Surrogate-model predictions

compound  symmetry  case  method  result
wurtzite AlN  P63mc  Ge on Al's site next to interstitial Be  ML-HSE06 hybrid DFT  complex binding energy (Ge(Al) (q = +1) + Be(i) (q = 0) -> (Ge(Al)-Be(i)) (q = +1), energy released on pairing) 0.73 eV
hafnium oxide (HfO2)  Pca2_1  K(Hf)–Ta(Hf) center  ML-HSE06 hybrid DFT  complex binding energy (neutral defects, energy released on pairing) 4.13 eV
3C-SiC  F-43m  Be(Si)–O(C) center  estimated HSE06 hybrid DFT  complex binding energy (Fermi level at the valence band maximum, energy released on pairing) 1.84 eV
wurtzite ZnO  P63mc  Sn on Zn's site next to Ta on Zn's site  surrogate HSE06 hybrid DFT  complex binding energy (Sn(Zn) (q = +1) + Ta(Zn) (q = +1) + e⁻ -> (Sn(Zn)-Ta(Zn)) (q = +1), energy released on pairing) 0.22 eV
ordered Hf0.5Zr0.5O2  Pc  Be(Hf)–In(Zr) center, ordered alloy structure  estimated HSE06 hybrid DFT  complex binding energy (Be(Hf) (q = +1) + In(Zr) (q = 0) -> (Be(Hf)-In(Zr)) (q = +1), energy released on pairing) 1.17 eV
alpha-CaF2  -  O(F)–Si(Ca) center  estimated HSE06 hybrid DFT  complex binding energy (Fermi level at the conduction band minimum, energy released on pairing) -0.12 eV
monoclinic ZrO2  -  Li(Zr)–Vac(Zr) center  ML-HSE06 hybrid DFT  complex binding energy (neutral defects, energy released on pairing) 1.26 eV
zinc-blende InP  F-43m  F on P's site next to interstitial N  ML-predicted HSE06 hybrid DFT  complex binding energy (F(P) (q = +2) + N(i) (q = -1) -> (F(P)-N(i)) (q = +1), energy released on pairing) 2.19 eV
monoclinic Ga2O3  -  Li(Ga)–Ga(i) center  estimated HSE06 hybrid DFT  complex binding energy (Li(Ga) (q = -1) + Ga(i) (q = +3) -> (Li(Ga)-Ga(i)) (q = +2), energy released on pairing) 3.26 eV
alpha-Al2O3  R-3c  Sb(Al)–Zr(Al) center  ML-estimated HSE06 hybrid DFT  complex binding energy (Sb(Al) (q = -2) + Zr(Al) (q = -1) -> (Sb(Al)-Zr(Al)) (q = -3), energy released on pairing) 1.23 eV
hexagonal GaN  -  Ca(Ga)–Cl(i) center  surrogate HSE06 hybrid DFT  complex binding energy (neutral defects, energy released on pairing) 2.92 eV
alpha-quartz SiO2  P3221  C on O's site next to a vacancy of Si  ML-HSE06 hybrid DFT  complex binding energy (C(O) (q = +2) + Vac(Si) (q = 0) -> (C(O)-Vac(Si)) (q = +2), energy released on pairing) 10.2 eV